ML estimates for known or invented materials:

| Crystal | Space group | Method | mh* [mₑ] |
|---|---|---|---|
| Ag₂HgF₃Cl | Cm | ML-r2SCAN+rVV10 | 3.6 |
| MgWMo₂Se₆ | Imm2 | ML-r2SCAN+rVV10 | 1.46 |
| Na5Pu2BeTl4F17 | P21/c | ML-r²SCAN | 48 |
| C₂₄H₄₀MnN₂Sn₂ | P1̄ | ML-r2SCAN+rVV10 | 22.9 |
| C₁₂H₂₄V₁₀O₈Zn | P1̄ | ML-r2SCAN+rVV10 | 16.6 |
| Rb₂RhF₅ | P1 | ML-r²SCAN | 27.1 |
| Ca₅Nb₄O₁₅ | P3̄m1 | ML-r²SCAN | 3.24 |
| MgScVO₄ | C2/m | ML-r2SCAN+U | 10.9 |